A fitted model's guesses for materials that may not exist.

ML-r2SCAN+rVV10 with HSE06 band edges run on Fm-3m Au(100) on Ima2 Ca2Al2O5(110), fit 2 (remark: this method failed a lab check) finished: n-type Schottky barrier = 3.99 eV
ML-r2SCAN+rVV10 with HSE06 band edges run on P4/mmm CoPt(001) on P63/mmc WS2(0001) (remark: this method failed a lab check) finished: n-type Schottky barrier = 0.69 eV
ML-r2SCAN+rVV10 with HSE06 band edges run on P-3m1 Ta2C(0001) on I-43d Bi4Ge3O12(110) (remark: this method failed a lab check) finished: n-type Schottky barrier = 1.80 eV
ML-r2SCAN+rVV10 with HSE06 band edges run on Fd-3m MgCu2(100) on Fd-3m C(111), fit 3 (remark: this method failed a lab check) finished: n-type Schottky barrier = 4.26 eV
ML-r2SCAN+rVV10 with HSE06 band edges run on Cmcm VB(010) on P-3m1 Mg3Nb6O11(01-12) (remark: this method failed a lab check) finished: n-type Schottky barrier = 0.47 eV
ML-r2SCAN+rVV10 with HSE06 band edges run on Fm-3m Pd(111) on F-43m GaN(110) (remark: this method failed a lab check) finished: n-type Schottky barrier = 1.32 eV
ML-r2SCAN+rVV10 with HSE06 band edges run on tetragonal CoPt (001) on top of rhombohedral NdAlO3 (10-14) (remark: this method failed a lab check; 4f levels left out) finished: n-type Schottky barrier = 1.74 eV
ML-r2SCAN+rVV10 with HSE06 band edges run on 3C-Ag (100) on top of cubic PbSe (111) (remark: this method failed a lab check) finished: n-type Schottky barrier = -0.08 eV
ML-r2SCAN+rVV10 with HSE06 band edges run on NaCl-type GdSb (100) on top of hexagonal MnTe (10-12) (remark: this method failed a lab check; 4f levels left out) finished: n-type Schottky barrier = 0.71 eV
ML-r2SCAN+rVV10 with HSE06 band edges run on cubic TiW (110) [bcc (110)] on top of rhombohedral Sb2TeSe2 (0001) (remark: this method failed a lab check) finished: n-type Schottky barrier = -0.13 eV
ML-r2SCAN+rVV10 with HSE06 band edges run on trigonal PtSe2 (0001) on top of orthorhombic AlInN2 (100) [wurtzite (11-20)] (remark: this method failed a lab check) finished: n-type Schottky barrier = 1.51 eV
ML-r2SCAN+rVV10 with HSE06 band edges run on fluorite-type PtIn2 (111) on top of B1 NaH (100) (remark: this method failed a lab check) finished: n-type Schottky barrier = 2.10 eV